formula, theory, remark, result
CaF2(111) (Fm-3m)/BeO(10-10) (P6_3mc) heterojunction, ML-r²SCAN+rVV10 with HSE06 band edges, -, valence band discontinuity ΔEv (positive if higher in CaF2) -2.18 eV
P2/c ScTaO4(110) on I4/mmm Dy2O2Te(103), ML-r²SCAN+rVV10 with HSE06 band edges, 4f levels left out, valence band discontinuity ΔEv (positive if higher in ScTaO4) -3.58 eV